Surrogate-model predictions

ML-estimated r2SCAN+rVV10 run on film of SrTiO3(110) [Pm-3m] on K2PdCl6(110) [Fm-3m] finished: work of separation = 0.43 J/m²
ML-estimated r2SCAN+rVV10 run on film of Cu(100) [Fm-3m] on NdB6(111) [Pm-3m] finished: work of separation = 2.28 J/m²
ML-estimated r2SCAN+rVV10 run on film of TbHg(110) [Pm-3m] on LiPb(11-20) [R-3m] finished: work of separation = 1.63 J/m²
ML-estimated r2SCAN+rVV10 run on Ni(001) on Mo2N(100) (anti-anatase structure) (remark: this method has passed no lab check, and failed one on pairs that react) finished: work of separation = 3.86 J/m²
ML-estimated r2SCAN+rVV10 run on film of NbAs(101) [I4_1md] on W(100) [Im-3m] finished: work of separation = 4.31 J/m²
ML-estimated r2SCAN+rVV10 run on P4/mmm TaRu(101) on Fd-3m ZrMo2(110) finished: work of separation = 4.88 J/m²
ML-estimated r2SCAN+rVV10 run on V(110) on MoO3(100) (molybdite structure) (remark: this method failed a lab check: a work of adhesion's change between two substrates) finished: work of separation = 4.15 J/m²
ML-estimated r2SCAN+rVV10 run on film of Zn(0001) [P6_3/mmc] on PrHg(111) [Pm-3m] finished: work of separation = 1.75 J/m²